# Values estimated by a neural network

## Ba2LaTi2Si3O13 (space group P-1), (010) surface, from the bulk band edges
ML-DFT-HSE06 results
IP: 3.37 eV

## AlP–In0.4375Ga0.5625P heterointerface (substrate: InSb(001))
ML-HSE06 + SOC results
remark: this method failed a lab check
barrier height for holes going from the first layer to the second layer: -0.24 eV

## Ba3MnN4 (space group Pmn21)
ML-DFT-r2SCAN results
plasma frequency: 0.71 eV

## Ca2Sc2Sn2S (space group I4/mmm)
ML-DFT-r2SCAN results
bulk modulus B: 54 GPa

## monoclinic Ba2P2Sn (space group P2_1/c, monoclinic), (010) face
ML-DFT-r2SCAN results
IP: 2.82 eV

## trigonal As2CsNaP2Sb2Th4 (space group P3, trigonal)
ML-PBEsol+U results
remark: without LO-TO splitting
highest optical phonon frequency at Γ: 272 cm-1

## CuZn (110) on a KBr (110) (rock salt structure) substrate
ML-r2SCAN+rVV10 with HSE06 band edges results
n-type Schottky barrier: 2.64 eV

## BaHf0.75Ti0.25O3–LaGaO3 heterointerface (substrate: PrScO3(001))
an ML model of a dielectric-dependent hybrid + SOC results
remark: this method failed a lab check
barrier height for holes going from the first layer to the second layer: -0.20 eV

## Al3Hf on amorphous ZrO2 with 2 O/nm² between them
ML-DFT-r2SCAN results
remark: a learned potential made the glass; this method failed a lab check
Φm,eff: 3.65 eV

## monoclinic IrMn3Sc2 (space group C2/m, monoclinic)
ML-DFT-r2SCAN results
bulk modulus B: 99 GPa

## TaOsS4 in bilayer form
ML-r2SCAN+rVV10 results
remark: this method failed a lab check
interlayer separation energy: 0.362 J m-2

## Li in Ti at 700 K
ML-DFT-r2SCAN results
free energy change per solute atom on segregation from the bulk to grain boundaries: -0.16 eV

## tetragonal Au3Ti4W8 (space group I4mm, tetragonal), (110) face
ML-r2SCAN+rVV10 results
surface energy γ: 2.80 J m-2

## NaAlF4 (010) covered by Ni (111)
ML-r2SCAN+rVV10 with HSE06 band edges results
remark: this method failed a lab check
n-type Schottky barrier: 3.78 eV

## cubic AuBaCaSb (space group F-43m, cubic)
ML-r2SCAN+rVV10 results
bulk modulus B: 43.1 GPa

## MnPd5Al4 (space group P4/mmm)
ML-DFT-r2SCAN results
bulk modulus B: 161 GPa

## trigonal BrIrPr (space group P-3m1, trigonal)
ML-r2SCAN+rVV10 results
bulk modulus B: 40.4 GPa

## Tl(0001) on MgWO4(−111) (wolframite structure)
ML-r2SCAN+rVV10 with HSE06 band edges results
n-type Schottky barrier: 0.41 eV

## tetragonal Gd2Ge6LaRu6 (space group I4/mmm, tetragonal)
ML-DFT-PBEsol results
bulk resistivity at room temperature: 28.3 μΩ·cm

## monoclinic HgO4W (space group C2/c, monoclinic)
ML-DFT-HSE06 results
electronic contribution to the dielectric constant: 4.51

## Rb2TiTe3 (space group Cmcm)
ML-DFT-HSE06 results
estimated Eg: 1.00 eV

## monoclinic Ge6La2N4O12Sr3 (space group P2_1/m, monoclinic)
ML-DFT-r2SCAN results
remark: without LO-TO splitting
highest optical phonon frequency at Γ: 905 cm-1

## Zr2PdAl2 (space group C2/m)
ML-DFT-r2SCAN results
heat of formation: -0.65 eV/atom

## orthorhombic Ag2Au2CaIn8 (space group Imm2, orthorhombic)
ML-DFT-PBEsol results
bulk resistivity at room temperature: 17.9 μΩ·cm